ML estimates:

At the ML-r2SCAN level, TaV2Sn2C2 [P-3m1] shows an αV/3 at room temperature of 9.1 ×10⁻⁶ K⁻¹.
At the ML-r2SCAN level, ZnSiP2 [I-42d] shows an αV/3 at room temperature of 5.3 ×10⁻⁶ K⁻¹.
According to ML-r²SCAN+U, YTiO3 [Pnma] has an αV/3 at room temperature of 8.4 ×10⁻⁶ K⁻¹.
According to ML-r²SCAN, quasi-harmonic to first order, LaFe2 [I4/mmm] has an average linear CTE at room temperature (r2SCAN) of 13.0 ×10⁻⁶ K⁻¹.